K₃O₇Pb₂Y [#18]; ML-r2SCAN meta-GGA; effective longitudinal optical phonon frequency: 52 meV
As₂Cs₂Sb [#69]; ML-r²SCAN+rVV10 and r²SCAN; effective longitudinal optical phonon frequency: 12 meV
InO₅ScSr₂ [#46]; ML-r2SCAN meta-GGA; effective longitudinal optical phonon frequency: 58 meV
F₄GeO₂Pd [#19]; ML-r²SCAN+rVV10 and r²SCAN; effective longitudinal optical phonon frequency: 60 meV
CdO₃Sn [#63]; ML-r2SCAN meta-GGA; effective longitudinal optical phonon frequency: 55 meV
Bi₂O₆SnTl₂ [#147]; ML-r²SCAN+rVV10 and r²SCAN; effective longitudinal optical phonon frequency: 41 meV
AgBF₆Ni [#1]; ML-r2SCAN meta-GGA; effective longitudinal optical phonon frequency: 37 meV
BiLuO₄ [#15]; ML-r2SCAN meta-GGA; effective longitudinal optical phonon frequency: 51 meV
Al₂InP₃ [#9]; ML-r²SCAN+rVV10 and r²SCAN; effective longitudinal optical phonon frequency: 51 meV
Ag₂GaInSe₂Te₂ [#5]; ML-r²SCAN+rVV10 and r²SCAN; effective longitudinal optical phonon frequency: 21 meV
F₆KO₂SSb [#14]; ML-r2SCAN meta-GGA; effective longitudinal optical phonon frequency: 30 meV
C₄H₅BrN₂S [#29]; ML-r2SCAN meta-GGA; effective longitudinal optical phonon frequency: 25 meV